Surrogate-model predictions

We ran ML-r²SCAN+rVV10 on lead(110) deposited on ditungsten carbide (010) and found that its work of separation is 2.19 J/m².

When HoRh(110) deposited on PdCoO<sub>2</sub>(01-12) is calculated with ML-r²SCAN+rVV10, the work of separation is 3.12 J/m².

We ran ML-r²SCAN+rVV10 on scandium(0001) in contact with ditungsten carbide (101) (ζ-Fe2N type) (remark: this method has passed no lab check, and failed one on pairs that react) and found that its work of separation is 4.4 J/m².

When I41/amd Sn(101) on P4/mmm MnPt(110) is calculated with ML-r²SCAN+rVV10, the work of separation is 2.42 J/m².

When Pt<sub>2</sub>B(10-10) deposited on Mo<sub>3</sub>Ge(111) is calculated with ML-r²SCAN+rVV10, the work of separation is 4.55 J/m².

We ran ML-r²SCAN+rVV10 on AuSn(0001) deposited on SrCaSn(001) (remark: this method failed a lab check: work of separation) and found that its work of separation is 2.02 J/m².

When lanthanum hexaboride (111) deposited on CuAu<sub>3</sub>(111) is calculated with ML-r²SCAN+rVV10, the work of separation is 2.03 J/m².

When tungsten mononitride (10-10) deposited on lanthanum antimonide (100) is calculated with ML-r²SCAN+rVV10, the work of separation is 1.35 J/m².

When molybdenum digermanide (001) deposited on sodium(110) is calculated with ML-r²SCAN+rVV10, the work of separation is 1.59 J/m².

When Cmcm ScGe(010) on Pnma Sb2S3(101) is calculated with ML-r²SCAN+rVV10 (remark: this method failed a lab check: work of separation), the work of separation is 1.42 J/m².

When indium(001) deposited on tantalum(110) is calculated with ML-r²SCAN+rVV10, the work of separation is 2.64 J/m².

We ran ML-r²SCAN+rVV10 on calcium metaniobate (010) deposited on t-HfO<sub>2</sub>(100) and found that its work of separation is 1.91 J/m².

We ran ML-r²SCAN+rVV10 on titanium hydride (101) deposited on YGa<sub>2</sub>(0001) and found that its work of separation is 1.97 J/m².

When aluminum(111) deposited on SrMg(111) is calculated with ML-r²SCAN+rVV10, the work of separation is 1.5 J/m².

When titanium nickel tin (110) deposited on potassium magnesium hydride (110) is calculated with ML-r²SCAN+rVV10, the work of separation is 1.76 J/m².

We ran ML-r²SCAN+rVV10 on P4/mmm TaRu(101) on Fm-3m CaS(100) (remark: this method failed a lab check: work of separation) and found that its work of separation is 1.15 J/m².